# ML estimates (not first-principles results)

Crystal; Space group; Theory; Imaginary part of the interband dielectric function at 0.5 eV
Tm2Ni2Zr; Immm; ML-DFT (r2SCAN); 70